Task: estimate the ML-r2SCAN+U result for LiCa2FeO4 [#121].
Answer: site magnetic moment (max.) 3.78 μ_B

Q: What does ML-r2SCAN+U give for BaZnVF6 [#66]?
A: The site magnetic moment (max.) is 2.31 μ_B.